Surrogate-model predictions for possibly hypothetical materials:

With ML-r2SCAN, we obtain for tetragonal NaVZnSiO₆ in I4̄ a static k value of 6.43.
With ML-r2SCAN+rVV10, we obtain for I41md NbP(001) on F-43m CdTe(110) (remark: this method failed a lab check) an interfacial work of separation of 2.10 J/m^2.
Calculations on a neutral Y vacancy in YFe2AsN in Cmcm (Y-rich) with ML-r2SCAN yield an energy of formation of 4.29 eV.
With ML-r2SCAN+rVV10 with HSE06 band edges, we obtain for a TbHg(100) [Pm3̄m]/BaMoO₄(001) [I4₁/a] Schottky contact (remark: this method failed a lab check; 4f levels left out) a barrier height ΦBn of 0.54 eV.
With ML-r2SCAN, we obtain for cubic Ga₃Ge₂As₃ in I2₁3 a bulk elastic modulus of 67 GPa.
Calculations on monoclinic Rb₃(SH)S in P2₁/c with ML-r2SCAN+rVV10 yield a predicted band-gap energy of 2.27 eV.
Calculations on monoclinic barium iron nickel oxide (BaFe₄NiO₈) in Cc with ML-r2SCAN+U and HSE06 yield a static k value of 14.2.
Calculations on C7H4ONBr in P21 with ML-r2SCAN yield a mh* of 5.5 m0.
Calculations on a (001)-oriented surface of orthorhombic titanium vanadium carbide (Ti₃VC₂) in Imma with ML-r2SCAN yield a vacuum work function of 3.61 eV.
With ML-r2SCAN, we obtain for Li/Ge site exchange in hexagonal Y₃LiGeS₇ in P6₃ (charge: 0) a formation energy of a pair of neighbouring anti-site defects of 2.60 eV.
Calculations on a (100)-oriented surface of triclinic Cs₂BaU₂Ni₂SeO₁₂ in P1 (from the bulk band edges) with ML-r2SCAN+U yield an ionization energy of 4.48 eV.
Calculations on glassy Si₃₂.₃Sr₇.₁O₃₈.₂N₂₂.₄ with ML-r2SCAN (remark: a learned potential made the glass) yield a formation energy of -2.24 eV atom⁻¹.
Calculations on amorphous Ga13Sb10Se57Te20 with ML-r2SCAN+D3 (remark: a learned potential made the glass) yield a formation energy of -0.18 eV atom⁻¹.
With ML-r2SCAN+rVV10, we obtain for monoclinic C₆H₄N₁₀S₂Zn in C2/c a predicted band-gap energy of 3.22 eV.
With ML-r2SCAN+rVV10 with HSE06 band edges, we obtain for the Re(0001)–1L MoS₂ interface (remark: this method failed a lab check) a barrier height ΦBn of 0.60 eV.
With ML-r2SCAN+rVV10, we obtain for Li7Zr2CuP2PdO16 in R3 an isotopically pure average lattice thermal conductivity at room temperature (r2SCAN, BTE) of 2.11 W m⁻¹ K⁻¹.